Estimated by a model fitted to DFT

wurtzite-structured GaN(10−10) with a TiN(001) overlayer by ML-r2SCAN+rVV10 (remark: this method failed its lab check) → work of separation 1.23 J/m²
Bi4O7(010)/InAs(110) interface by ML-r2SCAN+rVV10 → work of separation 0.29 J/m²
YbSi2(11-21)/Si(111) interface by ML-r2SCAN+rVV10 (remark: this method failed a lab check: work of separation) → work of separation 2.32 J/m²
SrAs(10-10)/BiS2(10-1) interface by ML-r2SCAN+rVV10 → work of separation 1.24 J/m²
Fm-3m Rh2P(100) on F-43m ScPtSb(100) by ML-r2SCAN+rVV10 (remark: this method failed a lab check: work of separation) → work of separation 3.22 J/m²
Ni3C(11-23)/cubic C(100) interface by ML-r2SCAN+rVV10 (remark: this method failed a lab check: work of separation) → work of separation 4.22 J/m²
MgMoN2(0001)/cubic C(111) interface by ML-r2SCAN+rVV10 → work of separation 2.76 J/m²
PtS(101)/CdP2(010) interface by ML-r2SCAN+rVV10 → work of separation 0.71 J/m²
Sb2Te(0001)/Bi2Ir2O7(111) interface by ML-r2SCAN+rVV10 → work of separation 0.89 J/m²
Al(110)/ilmenite-type CaSnO3(10-14) interface by ML-r2SCAN+rVV10 (remark: this method failed a lab check: work of separation) → work of separation 1.98 J/m²
Mg(0001) on ZrO2(−111) (baddeleyite structure) by ML-r2SCAN+rVV10 (remark: this method failed a lab check: a work of adhesion's change between two substrates) → work of separation 0.99 J/m²
ScS(100)/FeNi3(111) interface by ML-r2SCAN+rVV10 → work of separation 2.35 J/m²
Co2FeAl(100)/AlB2-type YSi2(10-10) interface by ML-r2SCAN+rVV10 → work of separation 5.13 J/m²
Rh(100)/MoP2(111) interface by ML-r2SCAN+rVV10 → work of separation 4.37 J/m²
P213 CoSi(100) on P63mc BeO(10-10) by ML-r2SCAN+rVV10 (remark: this method failed a lab check: work of separation) → work of separation 0.9 J/m²
Ti3O(10-10)/TmTl(111) interface by ML-r2SCAN+rVV10 → work of separation 2.71 J/m²